Estimated by a model fitted to DFT

We ran ML-predicted HSE on a nitrogen dopant on an oxygen site neighboring a vanadium interstitial defect in monoclinic HfO<sub>2</sub> and found that its binding energy (energy released on pairing) for (N<sub>O</sub>-vanadium<sub>i</sub>)<sup>••••</sup> formed from N<sub>O</sub><sup>•</sup> + vanadium<sub>i</sub><sup>•••</sup> is 0.17 eV.
When a carbon substitutional neighboring a manganese interstitial defect in diamond cubic Si is calculated with surrogate HSE (remark: shallow levels aren't counted), the (+1/0) level relative to the valence band maximum is 0.84 eV.